Estimates for ideal, clean interfaces

{"formula": "YbSi2(11-20) (P6/mmm) grown on PaIr3(100) (Pm-3m)", "xc": "ML-estimated r2SCAN+rVV10", "work of separation [J/m²]": 5}
{"formula": "Al3Sc(111) bonded to In2O3(11−20) (corundum structure)", "xc": "ML-estimated r2SCAN+rVV10", "remark": "this method failed a lab check: a work of adhesion's change between two substrates", "work of separation [J/m²]": 2.3}
{"formula": "SiO2(101) (I-42d) grown on Na3P(10-10) (P63/mmc)", "xc": "ML-estimated r2SCAN+rVV10", "work of separation [J/m²]": 2.3}
{"formula": "InGaAs2(001) (P-4m2) [zincblende (100)] grown on CrN(100) (Fm-3m)", "xc": "ML-estimated r2SCAN+rVV10", "work of separation [J/m²]": 1.2}